ML estimates.

an ML model of a dielectric-dependent hybrid+SOC gives the NaSbO₃/KTaO₃ heterojunction grown on SrZr₀.₅Ti₀.₅O₃(001) (remark: this method failed a lab check) a valence band offset (NaSbO₃ relative to KTaO₃) of -0.4 eV. ML-r²SCAN+rVV10 with HSE06 band edges predicts that the Ir₃Ge₇(110)/BP(111)B interface (remark: this method failed a lab check) has an n-SBH of 1.3 eV. ML-r²SCAN+rVV10 predicts that the (0001) surface plane of Cd₂CaBr₆ (P3̄1m, trigonal) has an ionization potential of 7.6 eV. ML-r²SCAN predicts that Sr at infinite dilution in platinum has an E_sol relative to the pure solute element of -0.4 eV. ML-r²SCAN predicts that the (1 0 0) surface plane of BiMo₇Ru₂₄ (Fm3̄m, cubic) has a surface energy γ of 2.6 J/m2. ML-r²SCAN predicts that strontium lanthanum gallate (P2₁2₁2₁, orthorhombic) has an electronic part of the relative permittivity (εel) of 3.9. ML-HSE06 gives V(Nb) in tetragonal gadolinium niobate (remark: further charges may be stable) an acceptor ionization energy (0/-) of 2.3 eV. ML-r²SCAN predicts that HfSb on amorphous HfO2 with 7 O/nm² between them (remark: a learned potential made the glass) has an unrelaxed Wad of 3.5 J/m2.